compound	symmetry	theory	bulk modulus B [GPa]
Sn₂Ag₄Zn₂ThTe₅S₅	P1, No. 1	ML-r2SCAN	43.9